Machine-learning estimates, not calculations

1. monoclinic HfO₂ in P2₁/c, complex of substitutional carbon on the oxygen site and a beryllium interstitial: ML-predicted DFT-HSE06 E_bind (C_O (q = -2) + Beᵢ (q = +2) → (C_O-Beᵢ) (q = 0), positive if bound) 2.5 eV
2. SiC in F-43m, Ru migration by the interstitial mechanism, 3C, charge 0: surrogate DFT-r2SCAN migration barrier 2.24 eV
3. corundum (Al₂O₃), complex of substitutional fluorine on the oxygen site and substitutional scandium on the aluminum site: surrogate DFT-HSE06 E_bind (Fermi energy at the conduction band edge, positive if bound) 2.08 eV
4. baddeleyite (ZrO₂), complex of substitutional lanthanum on the zirconium site and substitutional molybdenum on the zirconium site: ML-estimated DFT-HSE06 E_bind (La_Zr (q = -1) + Mo_Zr (q = +2) → (La_Zr-Mo_Zr) (q = +1), positive if bound) 0.62 eV
5. GaN, complex of substitutional iron on the gallium site and a gallium antisite on the nitrogen site: ML-predicted DFT-HSE06 E_bind (neutral defects, positive if bound) 1.37 eV